ML estimates for real and hypothetical materials (not simulated directly):

We ran ML-HSE06 + spin-orbit coupling on the MgTe<sub>0.125</sub>S<sub>0.875</sub>–In<sub>0.5</sub>Al<sub>0.4375</sub>Ga<sub>0.0625</sub>As heterointerface on ZnTe(001) (remark: this method failed a lab check) and found that its hole barrier from the first layer into the second is -1.3 eV.
When the Si<sub>0.6875</sub>Ge<sub>0.28125</sub>Sn<sub>0.03125</sub>–Ge<sub>0.46875</sub>Si<sub>0.53125</sub> heterointerface on GaP(001) is calculated with ML-HSE06 + spin-orbit coupling (remark: this method failed a lab check), the hole barrier from the first layer into the second is -0.1 eV.